Calculated results with some random noise added

approximate HSE06 predicts that a vacancy of As next to interstitial H in zinc-blende AlAs has a binding energy when E_F lies at the valence band's top of 0.64 eV. approximate HSE06 gives S on O's site next to interstitial H in monoclinic HfO2 in P21/c (remark: a level of S_O–H_i may be missing) a binding energy (positive if they attract) (between neutral defects) of 0.14 eV. approximate HSE06 gives the N-on-O substitution immediately neighbouring the Ti_Hf substitutional defect in Hf0.5Zr0.5O2 in hafnia's polar orthorhombic form, with Hf and Zr in alternate (001) planes a binding energy (positive if they attract) (N_O(+1) + Ti_Hf(0) → N_O–Ti_Hf(+1)) of 0.63 eV. approximate HSE06 predicts that magnesium at a gallium site beside beryllium in place of one gallium atom in β-Ga2O3 has a binding energy with pair and constituents neutral of 1.06 eV. approximate HSE06 gives the nearest-neighbour configuration of substitutional Mg on the Si site and an extra F atom between lattice sites in 4H-SiC a E_B (neutral) of 3.58 eV. approximate HSE06 gives C on N's site next to Ti on Al's site in wurtzite AlN in P63mc a neutral binding energy of 2.61 eV. approximate HSE06 predicts that the nearest-neighbour configuration of Nb on the Sn sublattice and one Ga atom in place of a host Sn atom in rutile SnO2 in P42/mnm has an energy released by the reaction Ga_Sn(-1) + Nb_Sn(+1) → Ga_Sn–Nb_Sn(0) of 0.3 eV. approximate HSE06 gives the nearest-neighbour pair of the N-on-O substitution and a vacancy on the O sublattice in bixbyite In2O3 a binding energy (positive if they attract) (between neutral defects) of 1.54 eV.